{"compound": "MgxZn1−xO (x = 0.375)/MgxZn1−xO (x = 0.0625) heterostructure, coherently strained to (10−10)-oriented GaN", "method": "ML-HSE06 + SOC", "remark": "this method failed a lab check", "CBM of Mg0.0625Zn0.9375O relative to Mg0.375Zn0.625O [eV]": -0.39}